Machine-learning estimates, not calculations

SnO2, interstitial Ta atoms in charge state +2, rutile by ML-r2SCAN → migration energy 1.2 eV
ZnS [F-43m], interstitial Ga atoms carrying total charge -1, zinc-blende by surrogate HSE06 → migration energy 0.96 eV